Approximate values: calculated results with some random noise added.

The short answer is that the approximate r2SCAN+rVV10 with HSE06 band edges ΔE_c (SrS relative to MoO3) for a SrS (100)/MoO3 (100) heterostructure is 3.17 eV.
For a MgS (100)/AlP (100) heterostructure, the ΔE_c (MgS relative to AlP) at the approximate r2SCAN+rVV10 with HSE06 band edges level of theory is 0.5 eV.
For a Sc2O3 (100)/ferroelectric orthorhombic ZrO2 (100) heterostructure, the ΔE_c (Sc2O3 relative to ZrO2) expected from approximate r2SCAN+rVV10 with HSE06 band edges is 0.4 eV.
Using approximate r2SCAN+rVV10 with HSE06 band edges, we find that the ΔE_c (PrAlO3 relative to SrZnF4) for a PrAlO3 (01-12)/SrZnF4 (001) heterostructure (remark: 4f levels left out) is 2.37 eV.
The approximate r2SCAN+rVV10 with HSE06 band edges result for the ΔE_c (AlSb relative to InF3) of an AlSb (110)/InF3 (10-14) heterostructure is 0.7 eV.
